Surrogate-model predictions

ML-predicted r2SCAN meta-GGA predicts that V_{O}-mediated As_{O} diffusion in corundum aluminum(III) oxide (charge state -1) has a migration barrier of 4.71 eV.
ML-predicted HSE06 hybrid DFT gives the (Se_{O} + Si_{Zr}) complex in monoclinic zirconium(IV) oxide (remark: shallow levels aren't counted) a transition level (4+/2+) above E_v of 1.09 eV.
estimated HSE06 hybrid DFT predicts that the (N_{O} + Sn_{Hf}) complex in monoclinic hafnium(IV) oxide has a pairing energy (isolated defects minus complex) for (N_{O}–Sn_{Hf})³⁺ from N_{O}³⁺ + Sn_{Hf}⁰ of 0.59 eV.
ML-HSE06 hybrid DFT gives the (Lu_{C} + Sc_{Si}) complex in 4H-carborundum (remark: shallow levels aren't counted) an acceptor level (0/-) above E_v of 2.13 eV.